# Neural-network predictions for real and hypothetical materials

[ML-r2SCAN] Zr5B3 (space group P-6m2): interconnect figure of merit ρλ = 18.6 ×10⁻¹⁶ Ω m²
[ML-r2SCAN] orthorhombic Ag1 Ga2 Zn5 (space group Pbam): interconnect figure of merit ρλ = 8.7 ×10⁻¹⁶ Ω m²
[ML-r2SCAN] hexagonal B2 Ca1 Ni3 (space group P6/mmm): interconnect figure of merit ρλ = 13.2 ×10⁻¹⁶ Ω m²
[ML-r2SCAN] orthorhombic Fe2 In4 Ni3 (space group Pmma): interconnect figure of merit ρλ = 17.9 ×10⁻¹⁶ Ω m²
[ML-r2SCAN] hexagonal Ga1 Ir1 Sc1 (space group P6̄2m): interconnect figure of merit ρλ = 16.8 ×10⁻¹⁶ Ω m²
[ML-r2SCAN] Y2Rh3AuHg2 (space group P-4m2): interconnect figure of merit ρλ = 20.1 ×10⁻¹⁶ Ω m²
[ML-r2SCAN] tetragonal Ag1 Pt4 Rh1 (space group P4/mmm): interconnect figure of merit ρλ = 7.1 ×10⁻¹⁶ Ω m²
[ML-r2SCAN] monoclinic Ni3 Si2 Y1 (space group C2/m): interconnect figure of merit ρλ = 20.0 ×10⁻¹⁶ Ω m²